Surrogate-model predictions

Crystal & Space group & System & Functional & Result \\
\hline
cadmium(II) telluride (CdTe) & - & Cd-site Ga adjacent to Cd-site Sc & surrogate HSE06 & association energy ((Ga$_\text{Cd}$–Sc$_\text{Cd}$)$^{2+}$ formed from Ga$_\text{Cd}^{+}$ + Sc$_\text{Cd}^{+}$, positive = bound) -0.21 eV \\
4H-carborundum & P6$_3$mc & C-site Ga adjacent to Si-site Li & ML-predicted HSE06 & association energy ((Ga$_\text{C}$–Li$_\text{Si}$)$^{2+}$ formed from Ga$_\text{C}^{2+}$ + Li$_\text{Si}^{0}$, positive = bound) 3.28 eV \\
monoclinic zirconium(IV) oxide & - & Zr-site C adjacent to O-site S & ML-estimated HSE06 & association energy (neutral defects, positive = bound) 2.32 eV \\
C & Fd-3m & Ge on C's site next to La on C's site & surrogate HSE06 & association energy ((Ge$_\text{C}$–La$_\text{C}$)$^{2+}$ formed from Ge$_\text{C}^{0}$ + La$_\text{C}^{2+}$, positive = bound) 1.29 eV \\
zinc-blende GaAs & F-43m & As on Ga's site next to a vacancy of Ga & ML-predicted HSE06 & association energy ((As$_\text{Ga}$–V$_\text{Ga}$)$^{0}$ formed from As$_\text{Ga}^{2+}$ + V$_\text{Ga}^{2-}$, positive = bound) 1.36 eV \\
gallium mononitride (GaN) & - & Ga-site Re adjacent to a F interstitial & ML-estimated HSE06 & association energy ((Re$_\text{Ga}$–F$_\text{i}$)$^{-}$ formed from Re$_\text{Ga}^{0}$ + F$_\text{i}^{-}$, positive = bound) 0.5 eV \\
CuAu-type InGaAs$_2$ & - & In-site C adjacent to In-site Na, ordered mixed crystal & ML-predicted HSE06 & association energy (neutral defects, positive = bound) 1.44 eV \\
monoclinic gallium sesquioxide & - & Ga-site Sc adjacent to Ga-site Sc & ML-estimated HSE06 & association energy ((Sc$_\text{Ga}$–Sc$_\text{Ga}$)$^{0}$ formed from Sc$_\text{Ga}^{0}$ + Sc$_\text{Ga}^{0}$, positive = bound) 0.06 eV \\
bixbyite scandium sesquioxide & - & O-site C adjacent to O-site C & estimated HSE06 & association energy ((C$_\text{O}$–C$_\text{O}$)$^{-}$ formed from C$_\text{O}^{-}$ + C$_\text{O}^{0}$, positive = bound) 3.45 eV \\
aluminium nitride (AlN) & - & Al-site Hf adjacent to a C interstitial & estimated HSE06 & association energy (Fermi level in the middle of the gap, positive = bound) 0.79 eV \\
A-lanthanum sesquioxide & - & La-site K adjacent to a Fe interstitial & ML-HSE06 & association energy ((K$_\text{La}$–Fe$_\text{i}$)$^{+}$ formed from K$_\text{La}^{2-}$ + Fe$_\text{i}^{3+}$, positive = bound) 1.38 eV \\
alpha-Al2O3 & R-3c & Mo on Al's site next to Sn on Al's site & estimated HSE06 & association energy ((Mo$_\text{Al}$–Sn$_\text{Al}$)$^{4+}$ formed from Mo$_\text{Al}^{3+}$ + Sn$_\text{Al}^{+}$, positive = bound) -1.42 eV \\